Values estimated by a neural network (not simulated directly).

According to ML-r2SCAN meta-GGA, tetragonal Y3TaRu4 (I4/mmm, tetragonal) has a reflectance at 633 nm of 52.1 %. According to ML-r2SCAN+rVV10, orthorhombic HfBi (Pmmn, orthorhombic) has a reflectance at 633 nm of 49.0 %. According to ML-r2SCAN meta-GGA, Ca2ScAl6 (C2/m) has a reflectance at 633 nm of 60.2 %. At the ML-r2SCAN meta-GGA level, Ir6BeZnGa4 (P4mm) shows a reflectance at 633 nm of 46.4 %. According to ML-r2SCAN meta-GGA, hexagonal La7Ge2Pd11Au6 (P-62m, hexagonal) has a reflectance at 633 nm of 49.5 %. According to ML-r2SCAN meta-GGA, orthorhombic Mg2Ti5Ag5 (Pmmm, orthorhombic) has a reflectance at 633 nm of 61.7 %. According to ML-r2SCAN+rVV10, monoclinic Ta5Cu6Te8S12 (Cm, monoclinic) has a reflectance at 633 nm of 32.7 %. At the ML-r2SCAN meta-GGA level, ScCa2Ru2 (Cmcm) shows a reflectance at 633 nm of 50.5 %.